According to ML-r²SCAN+rVV10, non-crystalline gallium-antimony-selenium (33 at.% Ga, 46 at.% Sb and 21 at.% Se) (remark: a learned potential made the glass) has an E_form of -0.14 eV atom⁻¹.
According to ML-r2SCAN, the amorphous SiO₂/HfO₂ interface modified by an oxide layer of 75 at.% Dy and 25 at.% Yb on a cation basis (remark: a learned potential made the glass; this method failed a lab check; the HfO2 is largely crystalline) has a threshold voltage shift of -0.368 V.
At the ML-r²SCAN with HSE06 band edges level, Ni on V's site in YVO4 [I41/a] (remark: further charges may be stable) shows a charge-state transition level (1+/0) referenced to the VBM of 1.33 eV.
According to ML-DD-RSH-CAM with spin-orbit coupling, CaZnO₂ [#14] has an estimated energy gap of 5.40 eV.
At the ML-r2SCAN level, a-SiO₂/(Eu,Mg)O_x/a-HfO₂ (interlayer with Eu:Mg = 50:50 and 10.9×10¹⁴ cations cm⁻²) (remark: a learned potential made the glass; this method failed a lab check; the HfO2 is largely crystalline) shows a threshold voltage shift of -0.396 V.
At the ML-r²SCAN+rVV10 level, InSn₈Ge₇F₃₁ [#4] shows a ΔH_f of -2.31 eV atom⁻¹.
At the ML-r2SCAN level, a Pt₃Ga/AlSb (110) Schottky junction shows an interfacial energy of -0.68 J/m2.
At the ML-r2SCAN level, a neutral Be monovacancy (VBe) in BeSiB₂P₄ [#82] (beryllium-rich environment) shows a formation energy E_f of 3.68 eV.